{"formula": "ordered Ti0.5Zr0.5Si (1 0 0) surface", "sg": "Fd-3m", "xc": "ML-r²SCAN", "γ_surf [J m⁻²]": 1.24}
{"formula": "PbHf0.25Zr0.75O3–LaInO3 heterointerface grown on Ba0.5Pb0.5TiO3(001)", "xc": "an ML model of a dielectric-dependent hybrid + SOC", "remark": "this method failed a lab check", "valence-band edge of PbZr0.75Hf0.25O3 above that of LaInO3 [eV]": 0.65}